Estimates for ideal, clean interfaces

[surrogate r2SCAN+rVV10] tetragonal lutetium orthovanadate (100) on a cubic gallium nitride (110) substrate: work of separation = 0.72 J m⁻²
[surrogate r2SCAN+rVV10] P4/mmm TiAl(001) on P4/nmm TaMoN(001): work of separation = 3.52 J m⁻²
[surrogate r2SCAN+rVV10] Fm-3m Cu(111) on Pm-3n Nb3Au(110): work of separation = 3.7 J m⁻²
[surrogate r2SCAN+rVV10] C2/m Nb6C5(021) on P63/mmc AuSn(10-11): work of separation = 2.16 J m⁻²
[surrogate r2SCAN+rVV10] orthorhombic titanium monosilicide (001) on a hexagonal cobalt (10-10) substrate: work of separation = 3.65 J m⁻²
[surrogate r2SCAN+rVV10] tetragonal dinickel boride (101) on a tetragonal pentamolybdenum trisilicide (100) substrate: work of separation = 4.67 J m⁻²
[surrogate r2SCAN+rVV10] cubic LuMg (110) on a c-BN (110) substrate (remark: this method failed a lab check: work of separation): work of separation = 1.91 J m⁻²
[surrogate r2SCAN+rVV10] cubic copper niobium selenide (100) on a cubic zinc selenide (100) substrate: work of separation = 0.76 J m⁻²
[surrogate r2SCAN+rVV10] P-6m2 InSe(0001) on R-3m CuRhO2(10-14): work of separation = 0.33 J m⁻²
[surrogate r2SCAN+rVV10] cubic holmium monotelluride (100) on a hexagonal zirconium diboride (10-11) substrate: work of separation = 1.65 J m⁻²
[surrogate r2SCAN+rVV10] Y(0001) on Si3N4(0001) (β-silicon nitride structure) (remark: this method failed its lab check): work of separation = 3.11 J m⁻²
[surrogate r2SCAN+rVV10] hexagonal technetium (0001) on a hexagonal Ti2InN (0001) substrate: work of separation = 5.33 J m⁻²
[surrogate r2SCAN+rVV10] orthorhombic iron diselenide (010) on a cubic cesium bromide (110) substrate: work of separation = 0.29 J m⁻²
[surrogate r2SCAN+rVV10] film of hafnium (0001) on titanium disilicide (001) (C54 structure) (remark: this method has passed no lab check, and failed one on pairs that react): work of separation = 3.93 J m⁻²
[surrogate r2SCAN+rVV10] orthorhombic V3B4 (001) on an orthorhombic Na2PtO2 (011) substrate (remark: this method failed a lab check: work of separation): work of separation = 1.31 J m⁻²
[surrogate r2SCAN+rVV10] cubic yttrium dihydride (111) on a cubic LaMg2 (110) substrate: work of separation = 1.24 J m⁻²